Formula  Symmetry  System  Functional  Remark  Result
AuRh3  P63/mmc  Rh_Au + Au_Rh antisite pair, charge: 0  ML-r²SCAN  -  energy to exchange two nearby atoms 0.08 eV
indium orthophosphate  Cmcm  Er replacing In, in the growth environment that most promotes this defect  ML-r2SCAN with HSE06 band edges  further charges may be stable  formation energy with Fermi level in mid gap 0.49 eV
Rb2RhF5  Cmcm  -  ML-PBE0  -  estimated band gap 4.51 eV
hexagonal Zn(0001)/orthorhombic Ba2ZnSb2(010)  -  -  ML-r2SCAN+rVV10 with HSE06 band edges  this method failed a lab check  electron barrier 0.29 eV
Ru(0001)/SiO2(111) (α-cristobalite structure) interface  -  -  ML-r2SCAN+rVV10 with HSE06 band edges  -  electron barrier 4.67 eV
ScSrKCl6  P-31c  -  ML-HSE06  -  estimated band gap 5.83 eV
BeZnP2  Pca21  -  ML-r²SCAN  -  mean linear thermal expansion at 300 K 9.8 ppm/K
Ta2AlC on AlP(110)  -  -  ML-r²SCAN  -  interface energy 0.84 J/m²
Hf3Au/HfO2 gate stack  -  -  ML-r²SCAN  a learned potential made the glass  unrelaxed work of separation 3.59 J/m²
MoCoCaGe2  I-4m2  -  ML-r²SCAN  -  shear modulus 48.3 GPa
Pd(001)/SnO2(100) (rutile type) interface  -  -  ML-r2SCAN+rVV10 with HSE06 band edges  -  electron barrier 0.02 eV
Zn5Ni2Cu  Immm  (100) facet  ML-r²SCAN  -  surface energy 1.34 J/m2
MgGeS3O12  R3c  -  ML-r²SCAN  -  formation energy -1.64 eV/atom
monolayer ZrSe2 on Pt3Sn(111)  -  -  ML-r2SCAN+rVV10  -  unrelaxed work of separation 0.99 J/m²
PdIn5Rh6  Cmmm  (010) facet  an ML model of the study of adsorption in HSE06+D4 (starting from r2SCAN's structures)  -  adsorption energy of CO by HSE06+D4 -2.27 eV
RbCaScSnF10  R3m  -  ML-r2SCAN+rVV10  -  hole mass 16.3 m_e